1. barium magnesium indium silicide (Ba₁₂MgIn₂Si₃) in Pm, #6, (101̄)-oriented surface: an ML model of the study of adsorption in HSE06 (starting from r2SCAN's structures) ΔE_H* (HSE06) -0.70 eV
2. P212121 GeF2(011) on Fm-3m Rb2S(111): ML-r2SCAN+rVV10 (remark: this method failed a lab check) separation work 0.57 J m-2
3. gallium nitride (GaN) in P6₃mc, #186, Zn dopant on a Ga site (ZnGa): ML-HSE06 (remark: further charges may be stable) (-1/0) defect level above the top of the valence band 0.32 eV
4. K2ScGaBr6 in R-3: ML-r2SCAN+rVV10 mh 1.02 m_e
5. HgSnAg₂In₂S₆ in Cc, #9, missing S atom (VS): ML-DD-RSH-CAM (remark: further charges may be stable) (-1/0) defect level above the top of the valence band 1.33 eV
6. Fe(110) on W2C(101) (ζ-Fe2N structure): ML-r2SCAN+rVV10 (remark: this method failed a lab check) ideal work of separation (W_sep) 4.41 J m-2
7. MoNdO₄Cl in P1̄, #2, Zr dopant on a Nd site (ZrNd): ML-r2SCAN with HSE06 band edges (remark: further charges may be stable; 4f levels left out) (0/+1) defect level above the top of the valence band 2.72 eV
8. lead tin oxide (Pb₃SnO₈) in P3₂21, #154: ML-r2SCAN ΔEf -0.96 eV per atom
9. PbZrO₃/BiLuO₃ heterojunction (substrate: Ba₀.₅Sr₀.₅TiO₃(001)): an ML model of a dielectric-dependent hybrid+SOC (remark: this method failed a lab check) conduction band offset of BiLuO₃ with respect to PbZrO₃ 0.73 eV
10. silver mercury phosphide (Ag₄HgP₁₂) in P2₁/c, #14: ML-r2SCAN ε_elec from r2SCAN 12.0
11. Bi₁₄GeTcAs₈S₁₂ in P3m1, #156: ML-HSE06 estimated VBM–CBM gap 0.70 eV
12. Rh in Im-3m, dilute Pd solute: ML-r2SCAN heat of solution with respect to the pure elemental solute 0.29 eV
13. HgAg₂GeTeS₃ in Cm, #8: ML-HSE06+SOC average electron effective mass 0.135 m_e
14. (010)-oriented Bi₃FeTa₄Ca₂O₁₈ surface in P1̄, #2: ML-r2SCAN+rVV10 surface energy γ 1.13 J m-2
15. NdRbAs₄O₁₂ in C2/c, #15, neutral missing Nd atom (VNd), at the Nd-rich extreme: ML-r2SCAN formation energy 15.57 eV
16. Eu₂CuSe₄O₁₂ in P2₁/c, #14, neutral missing Se atom (VSe), at the Se-rich extreme: ML-r2SCAN formation energy 3.79 eV
17. Al0.625Ga0.375N/In0.125Al0.75Ga0.125N on GaN(10−10): ML-HSE06+SOC (remark: this method failed a lab check) conduction band offset of In₀.₁₂₅Al₀.₇₅Ga₀.₁₂₅N with respect to Al₀.₆₂₅Ga₀.₃₇₅N -0.26 eV
18. CrP2 on ZnO(0001): ML-r2SCAN interface energy 1.13 J m-2
19. In₀.₅₆₂₅Ga₀.₄₃₇₅As₀.₃₇₅P₀.₆₂₅/In₀.₁₂₅Al₀.₈₇₅As₀.₆₂₅Sb₀.₃₇₅ heterojunction (substrate: InP(001)): ML-HSE06+SOC (remark: this method failed a lab check) conduction band offset of In₀.₁₂₅Al₀.₈₇₅As₀.₆₂₅Sb₀.₃₇₅ with respect to In₀.₅₆₂₅Ga₀.₄₃₇₅As₀.₃₇₅P₀.₆₂₅ 0.64 eV
20. (031)-oriented intermetallic LaMg₅Ga₂ surface in Immm, #71: ML-r2SCAN+rVV10 WF 3.63 eV
21. intermetallic Lu₂Rh₃Al₉ in Cmcm, #63: ML-r2SCAN modulus of elasticity in shear 87 GPa
22. Ni₂O₄Te in P2₁3, #198, temperature: 300: ML-r2SCAN isotopically pure average lattice thermal conductivity at 300 K (r2SCAN, BTE) 4.2 W m-1 K-1
23. R-3 In6WO12(11-20) on P42/mnm FeGa3(001): ML-r2SCAN+rVV10 (remark: this method failed a lab check) separation work 1.96 J m-2
24. a-Te₀.₇₆Se₀.₁₃Ge₀.₁₁: ML-r2SCAN+rVV10 (remark: a learned potential made the glass) E-modulus 18.4 GPa